{"formula": "IrPtZnGa", "sg": "P6/mmm", "xc": "ML-DFT (r2SCAN)", "incompressibility [GPa]": 205}
{"formula": "Bi₂O₆TeY₆", "sg": "I4/mmm", "xc": "ML-DFT (r2SCAN)", "incompressibility [GPa]": 75}
{"formula": "Ag₂AlPd₄Y", "sg": "P4/mmm", "xc": "ML-DFT (r2SCAN)", "incompressibility [GPa]": 132}
{"formula": "Ni3BeAlCo", "sg": "P3m1", "xc": "ML-DFT (r2SCAN)", "incompressibility [GPa]": 195}
{"formula": "ClRhS", "sg": "F4̄3m", "xc": "ML-DFT (r2SCAN)", "incompressibility [GPa]": 43.6}
{"formula": "ClFSn", "sg": "Pnma", "xc": "ML-r²SCAN+rVV10", "incompressibility [GPa]": 21.1}
{"formula": "NiPdPt₂Ti", "sg": "Pm", "xc": "ML-DFT (r2SCAN)", "incompressibility [GPa]": 223}
{"formula": "Rb2BaLu6S4O2", "sg": "P4/nmm", "xc": "ML-DFT (PBEsol)", "incompressibility [GPa]": 36.9}
{"formula": "Co₃Hf₄Rh", "sg": "R3̄m", "xc": "ML-DFT (r2SCAN)", "incompressibility [GPa]": 163}
{"formula": "AuBaGe", "sg": "P6̄m2", "xc": "ML-DFT (r2SCAN)", "incompressibility [GPa]": 54}
{"formula": "CaY₁₁", "sg": "P6/mmm", "xc": "ML-DFT (r2SCAN)", "incompressibility [GPa]": 37.5}
{"formula": "AgAl₃Pd₄Sr₂", "sg": "P4̄m2", "xc": "ML-DFT (r2SCAN)", "incompressibility [GPa]": 84}
{"formula": "Mg₂O₆SnZr", "sg": "C222₁", "xc": "ML-DFT (r2SCAN)", "incompressibility [GPa]": 162}
{"formula": "LaPtAgSn2", "sg": "P4/nmm", "xc": "ML-DFT (r2SCAN)", "incompressibility [GPa]": 95}
{"formula": "Bi₂MnO₁₄Sr₈", "sg": "P4/mmm", "xc": "ML-DFT (r2SCAN)", "incompressibility [GPa]": 99}
{"formula": "HfZrCu2", "sg": "P4/mmm", "xc": "ML-DFT (r2SCAN)", "incompressibility [GPa]": 130}
{"formula": "C₉H₄Cl₆O₄", "sg": "P2₁", "xc": "ML-r²SCAN+rVV10", "incompressibility [GPa]": 13.1}
{"formula": "Ag₉Al₂In", "sg": "P4/mmm", "xc": "ML-DFT (r2SCAN)", "incompressibility [GPa]": 103}
{"formula": "Li₂S₆Y", "sg": "P4₂/mnm", "xc": "ML-r²SCAN+U", "incompressibility [GPa]": 42.5}
{"formula": "BaSe₆Sn₂Zn", "sg": "C2/c", "xc": "ML-DFT (r2SCAN)", "incompressibility [GPa]": 26.6}
{"formula": "La4PdSc3", "sg": "Pmm2", "xc": "ML-DFT (r2SCAN)", "incompressibility [GPa]": 38.8}
{"formula": "LiS₆Ta₃", "sg": "P6₃22", "xc": "ML-DFT (r2SCAN)", "incompressibility [GPa]": 56}
{"formula": "SrHfAsO6", "sg": "P312", "xc": "ML-r²SCAN+U", "incompressibility [GPa]": 102}
{"formula": "Ag3GeO4", "sg": "C2/m", "xc": "ML-DFT (r2SCAN)", "incompressibility [GPa]": 117}
{"formula": "Ag₂Rb", "sg": "Fd3̄m", "xc": "ML-DFT (r2SCAN)", "incompressibility [GPa]": 36.1}
{"formula": "Hf₂NSb₄", "sg": "P3̄m1", "xc": "ML-DFT (r2SCAN)", "incompressibility [GPa]": 40.0}
{"formula": "MgNiZr2S4", "sg": "Fd-3m", "xc": "ML-r²SCAN+rVV10", "incompressibility [GPa]": 103}
{"formula": "CIn₇Mo₂", "sg": "P3m1", "xc": "ML-DFT (r2SCAN)", "incompressibility [GPa]": 72}
{"formula": "AuPdSnZn", "sg": "R3m", "xc": "ML-DFT (r2SCAN)", "incompressibility [GPa]": 109}
{"formula": "Co₂FeHf₃", "sg": "P4/mmm", "xc": "ML-DFT (r2SCAN)", "incompressibility [GPa]": 155}
{"formula": "CsGa₂Ni", "sg": "R3̄m", "xc": "ML-r²SCAN+rVV10", "incompressibility [GPa]": 41.4}
{"formula": "MgO₃S", "sg": "R3̄", "xc": "ML-r²SCAN+U", "incompressibility [GPa]": 75}